Pd(001) in contact with rock salt-type KCl(110) by ML-r2SCAN+rVV10 with HSE06 band edges → electron barrier height 2.8 eV
Rh5Pt2TiTaLi (C2221, no. 20) by ML-r2SCAN → enthalpy of formation -0.7 eV/atom
Ta2CaK2O7 (I4/mmm, no. 139) by ML-HSE06 → predicted bandgap 3.6 eV
amorphous Co67B25Al8 oxide by ML-r2SCAN+rVV10 (remark: a learned potential made the glass) → E_form -2.0 eV/atom
Zn4Y2CaSi4 (Immm, no. 71) by ML-HSE06 → predicted bandgap 0.0 eV
bilayer GeP2 by ML-r2SCAN+rVV10 (remark: this method failed a lab check) → work of adhesion (Wad) 0.30 J m-2
TiSi3/a-HfO2, with 2 interfacial O atoms per nm² by ML-r2SCAN (remark: a learned potential made the glass; this method failed a lab check) → metal gate effective work function 4.0 eV
Zr15SbO7N17 (P1, no. 1), V_N[0], N-rich by ML-r2SCAN → formation energy E_f 1.2 eV
Au3W20Pt2Pd5Re10 (P1, no. 1) by ML-r2SCAN → predicted bandgap 0.0 eV
MgMn4O8 (Pc) by ML-r2SCAN+U and HSE06 → electronic dielectric constant 5.1
Pd(110)/single-layer GaTe by ML-r2SCAN+rVV10 with HSE06 band edges (remark: this method failed a lab check) → electron barrier height 1.0 eV
bilayer of CrPSe3 by ML-r2SCAN+rVV10 (remark: this method failed a lab check) → work of adhesion (Wad) 0.29 J m-2
ZnScNb2N5 (C2/m) by ML-r2SCAN → hole effective mass mh* 0.8 mₑ
GeB5H12C4 (P2/c, no. 13) by ML-HSE06 → electronic dielectric constant 2.9
MnCu5Sn2 (P6122), (10-10) surface by ML-r2SCAN → workfunction 4.5 eV
Ta4Pb5O15 (P-3c1, no. 165) by ML-r2SCAN → predicted bandgap 3.1 eV
PtPd (P213), (100) surface by ML-RPBE → RPBE ΔE_ads(*O) 1.5 eV
YMgAs2Pd4 (P63mc, no. 186) by ML-r2SCAN → predicted bandgap 0.0 eV
RuAl(110) in contact with SrO-terminated cubic perovskite-type SrTiO3(001) by ML-r2SCAN+rVV10 (remark: this method failed a lab check) → separation work 0.9 J m-2
VS2/single-layer WSe2 by ML-r2SCAN+rVV10 with HSE06 band edges (remark: this method failed a lab check) → electron barrier height 1.7 eV
Au12V2Sn4Sr5Na (P4mm, no. 99) by ML-PBEsol → predicted bandgap 0.0 eV
KCsTe (C2221, no. 20) by ML-r2SCAN → lattice contribution to the thermal conductivity at 300 K (directional average, single isotope per element, r2SCAN + BTE) 0.5 W/(m·K)
K3RbRh4Se4S4 (Pmm2) by ML-HSE06 → predicted bandgap 1.5 eV
Al4Bi2O9 (Pbam, no. 55), Zr_Bi by an ML model of the study of a defect (r2SCAN, against HSE06's band edges) (remark: further charges may be stable) → defect formation enthalpy at mid-gap EF under the growth conditions most favourable to the defect 1.4 eV
FeSe2 (Pnnm), P on Se's site, in the growth that favours it most by ML-r2SCAN with HSE06 band edges (remark: further charges may be stable) → energy of defect formation with the Fermi level at the gap centre 0.6 eV
face-centered cubic palladium, isolated Sn impurity by ML-r2SCAN → dissolution energy from the elemental solute -2.0 eV
(114) Ni2CoLa2 surface (Immm, no. 71) by ML-r2SCAN → workfunction 2.8 eV
ordered In0.75Ga0.25As (P-43m, no. 215), H_i by an ML model of the study of a defect (r2SCAN+rVV10, against HSE06's band edges) (remark: further charges may be stable) → defect formation enthalpy at mid-gap EF under the growth conditions most favourable to the defect 1.5 eV
monolayer PtSe2 on Ni(110) by ML-r2SCAN+rVV10 → Wad (unrelaxed) 1.9 J m-2
(11-1) LaSr2SbO6 surface (P21/c, no. 14) by ML-r2SCAN → E_surf 1.0 J m-2
WNa5SbSe2S6 (I-4, no. 82) by ML-HSE06 → predicted bandgap 2.5 eV
junction between AlPSb (Sb content 75%) and AlAsSb (Sb content 75%) grown on Ge(110) by ML-HSE06+SOC (remark: this method failed a lab check) → valence band offset Ev(AlP0.25Sb0.75) − Ev(AlAs0.25Sb0.75) -0.1 eV